melt-quenched amorphous silicon titanium oxynitride (Ti/(Si+Ti) = 0.28, N/(N+O) = 0.54) by ML-DFT (r2SCAN) (remark: a learned potential made the glass) -> ε$_{s}$ 10.7
amorphous Zn45Ga29In17Ta9 oxide by ML-DFT (r2SCAN) (remark: a learned potential made the glass) -> ε$_{s}$ 14.2
melt-quenched amorphous Sn$_{0.56}$Ga$_{0.26}$In$_{0.1}$Ge$_{0.08}$O$_{1.82}$ by ML-DFT (r2SCAN) (remark: a learned potential made the glass) -> ε$_{s}$ 13.7
amorphous Al75Sb21P4 oxide by ML-DFT (r2SCAN) (remark: a learned potential made the glass) -> ε$_{s}$ 9.7
melt-quenched amorphous Ga$_{0.66}$Al$_{0.31}$Ca$_{0.03}$O$_{1.48}$ by ML-DFT (r2SCAN) (remark: a learned potential made the glass) -> ε$_{s}$ 10.5
melt-quenched amorphous Ge$_{0.47}$Se$_{0.32}$S$_{0.21}$ by ML-DFT (r2SCAN) (remark: a learned potential made the glass) -> ε$_{s}$ 17.7
melt-quenched amorphous Si$_{0.13}$Se$_{0.66}$S$_{0.21}$ by ML-DFT (r2SCAN) (remark: a learned potential made the glass) -> ε$_{s}$ 6.21
melt-quenched amorphous hafnium zirconium oxynitride (Zr/(Hf+Zr) = 0.14, N/(N+O) = 0.75) by ML-DFT (r2SCAN) (remark: a learned potential made the glass) -> ε$_{s}$ 27.1